Estimated by a model fitted to DFT

* F-43m CdS(111)A on F-43m InP(111)A: ML-estimated r2SCAN+rVV10 interfacial work of separation 1 J m⁻²
* VRh3(111)/Mg2Si(111): ML-estimated r2SCAN+rVV10 (remark: this method failed a lab check: work of separation) interfacial work of separation 2.6 J m⁻²
* TaS2(0001)/ScPt3(110): ML-estimated r2SCAN+rVV10 interfacial work of separation 2.1 J m⁻²
* CuS(0001)/InGaN2(010) [wurtzite (10-10)]: ML-estimated r2SCAN+rVV10 (remark: this method failed a lab check: work of separation) interfacial work of separation 1.6 J m⁻²
* Hf(0001)/Pm(0001): ML-estimated r2SCAN+rVV10 interfacial work of separation 2.7 J m⁻²
* Pm-3m TiRu(100) on C2/m GaTe(20-1): ML-estimated r2SCAN+rVV10 (remark: this method failed a lab check: work of separation) interfacial work of separation 1.4 J m⁻²
* TiSi2(001) (Cmcm)/GaAs(110): ML-estimated r2SCAN+rVV10 (remark: this method failed a lab check: work of separation) interfacial work of separation 1.1 J m⁻²
* Na(110)/Ta3Al2C(110): ML-estimated r2SCAN+rVV10 interfacial work of separation 1.4 J m⁻²